A fitted model's guesses for known or invented materials (not simulated directly):

| Formula | Space group | Case | Method | Remark | Result |
|---|---|---|---|---|---|
| Co4Cu3Ge7Pd6Rh6 | Cmce | - | ML-DFT (r2SCAN) | - | incompressibility 186 GPa |
| amorphous Si77Al16Hf7 oxide | - | - | ML-r²SCAN+rVV10 | a learned potential made the glass | formation energy -3.03 eV/atom |
| KNaSe | C2/c, no. 15 | 300 K | ML-DFT (r2SCAN) | - | lattice thermal conductivity without isotope scattering 1.72 W/mK |
| PbI₂ monolayer on a PdTe₂ electrode | - | - | ML-r²SCAN+rVV10 with HSE06 band edges | this method failed a lab check | n-type SBH 0.51 eV |
| BiOI monolayer on a Cd(0001) electrode | - | - | ML-r²SCAN+rVV10 with HSE06 band edges | this method failed a lab check | n-type SBH -0.49 eV |
| amorphous Si₀.₇₅Sc₀.₁₅Ti₀.₁O₁.₁₅N₀.₅₂ | - | - | ML-DFT (r2SCAN) | a learned potential made the glass | estimated energy gap including band tails 2.26 eV |
| SrIn₈CuRh₄ | P4/mmm, no. 123 | - | ML-DFT (r2SCAN) | - | shear elastic modulus 33.6 GPa |
| Sr₄Pd | P2/m, no. 10 | - | ML-r²SCAN+rVV10 | - | estimated electronic band gap 0.00 eV |
| InHg₃ | P6₃/mmc, no. 194 | - | ML-DFT (r2SCAN) | - | electron-phonon resistivity at 300 K 26.8 μΩ cm |
| SrIn₂Sn₂ | P-3m1, no. 164 | (11-20) facet | an ML model of the study of adsorption in HSE06+D4 (starting from r²SCAN's structures) | - | ΔE_H* (HSE06+D4) -0.01 eV |
| La₀.₅Y₀.₅Ga₀.₅Lu₀.₅O₃/Ca₀.₅Pb₀.₅Sn₀.₅Ti₀.₅O₃ interface on BaTiO₃(001) | - | - | an ML model of a dielectric-dependent hybrid with spin–orbit coupling | this method failed a lab check | ΔE_c (Ca₀.₅Pb₀.₅Sn₀.₅Ti₀.₅O₃ relative to La₀.₅Y₀.₅Ga₀.₅Lu₀.₅O₃) -2.33 eV |
| PrMg₃Zn₈Si₄ | P-1, no. 2 | (010) facet | ML-DFT (r2SCAN) | - | surface energy per unit area 0.82 J m-2 |
| FrAgThS₃ | R-3, no. 148 | - | ML-hybrid DFT (HSE06) | - | estimated electronic band gap 3.35 eV |
| Y2Ir2Al | Immm | - | ML-DFT (r2SCAN) | - | E_form -1.00 eV/atom |
| Co(0001)/V₂C(111) interface | - | - | ML-r²SCAN+rVV10 | this method failed a lab check | ideal work of separation 3.85 J m-2 |
| YbMn₂Sb₂ | P-3m1, no. 164 | (0001) facet | ML-DFT (r2SCAN) | - | surface energy per unit area 0.66 J m-2 |